{"formula": "In7Ga8SbP16", "sg": "P-1", "case": "300 K", "xc": "ML-r2SCAN", "isotopically pure lattice thermal conductivity [W/(m K)]": 10.6}
{"formula": "InGaFeAuN4", "sg": "P2_1", "xc": "ML-r2SCAN", "κ_L (avg., isotopically pure, 300 K, r2SCAN-BTE) [W/(m K)]": 25.1}
{"formula": "Rb14CoAgSe9", "sg": "Fm-3m", "case": "300 K", "xc": "ML-r2SCAN+rVV10", "isotopically pure lattice thermal conductivity [W/(m K)]": 0.64}
{"formula": "GaAl3N4", "sg": "I-42m", "case": "temperature: 300", "xc": "ML-r2SCAN", "κ_L (avg., isotopically pure, 300 K, r2SCAN-BTE) [W/(m K)]": 124}
{"formula": "CuGeF6", "sg": "P-1", "case": "at 300 K", "xc": "ML-r2SCAN", "isotopically pure lattice thermal conductivity [W/(m K)]": 5.1}
{"formula": "SrCaSiCO6", "sg": "P2_1/m", "xc": "ML-r2SCAN", "κ_L (avg., isotopically pure, 300 K, r2SCAN-BTE) [W/(m K)]": 2.14}
{"formula": "BaCr(SeO4)2", "sg": "P-1", "case": "300 K", "xc": "ML-r2SCAN+U", "isotopically pure lattice thermal conductivity [W/(m K)]": 1.58}
{"formula": "C2H12Br4HgN6", "sg": "C2/c", "case": "300 K", "xc": "ML-r2SCAN+rVV10", "isotopically pure lattice thermal conductivity [W/(m K)]": 0.82}
{"formula": "Pr3PO3", "sg": "Ibca", "case": "300 K", "xc": "ML-r2SCAN", "isotopically pure lattice thermal conductivity [W/(m K)]": 4.1}
{"formula": "TaCo2Ge2H2S7", "sg": "C2", "xc": "ML-r2SCAN", "κ_L (avg., isotopically pure, 300 K, r2SCAN-BTE) [W/(m K)]": 3.8}
{"formula": "NaCdPO4", "sg": "Pnma", "case": "temperature: 300", "xc": "ML-r2SCAN", "κ_L (avg., isotopically pure, 300 K, r2SCAN-BTE) [W/(m K)]": 2.70}
{"formula": "Cu2CdSc2Se5", "sg": "Cm", "case": "300 K", "xc": "ML-r2SCAN+rVV10", "isotopically pure lattice thermal conductivity [W/(m K)]": 2.31}
{"formula": "Sr5Mg10Si6N18", "sg": "P1", "case": "300 K", "xc": "ML-r2SCAN", "isotopically pure lattice thermal conductivity [W/(m K)]": 4.4}
{"formula": "CsEu2Sn3Cl14F3", "sg": "C2/c", "case": "at 300 K", "xc": "ML-r2SCAN", "isotopically pure lattice thermal conductivity [W/(m K)]": 0.41}
{"formula": "MnPbTi(PO4)3", "sg": "R3c", "case": "300 K", "xc": "ML-r2SCAN+U", "isotopically pure lattice thermal conductivity [W/(m K)]": 1.30}
{"formula": "BaHfWO6", "sg": "P2_12_12_1", "case": "temperature: 300", "xc": "ML-r2SCAN", "κ_L (avg., isotopically pure, 300 K, r2SCAN-BTE) [W/(m K)]": 1.62}
{"formula": "Na4SiSe4", "sg": "Pnma", "case": "at 300 K", "xc": "ML-r2SCAN", "isotopically pure lattice thermal conductivity [W/(m K)]": 0.67}
{"formula": "CoZr2O2(PO4)2", "sg": "P21/c", "case": "at 300 K", "xc": "ML-r2SCAN+U", "isotopically pure lattice thermal conductivity [W/(m K)]": 3.4}
{"formula": "LiYMgSe3", "sg": "Cmcm", "case": "300 K", "xc": "ML-r2SCAN+rVV10", "isotopically pure lattice thermal conductivity [W/(m K)]": 2.44}
{"formula": "RaLaFe2O5", "sg": "Cc", "case": "at 300 K", "xc": "ML-r2SCAN", "isotopically pure lattice thermal conductivity [W/(m K)]": 2.14}
{"formula": "La2MnCdO6", "sg": "P2_1/c", "case": "300 K", "xc": "ML-r2SCAN+U", "isotopically pure lattice thermal conductivity [W/(m K)]": 3.12}
{"formula": "Rb2NaNi6F15", "sg": "P-1", "xc": "ML-r2SCAN", "κ_L (avg., isotopically pure, 300 K, r2SCAN-BTE) [W/(m K)]": 2.16}
{"formula": "RbDyS2", "sg": "Pmma", "xc": "ML-r2SCAN", "κ_L (avg., isotopically pure, 300 K, r2SCAN-BTE) [W/(m K)]": 3.3}
{"formula": "MgMnZrSe4", "sg": "Imma", "case": "300 K", "xc": "ML-r2SCAN", "isotopically pure lattice thermal conductivity [W/(m K)]": 2.22}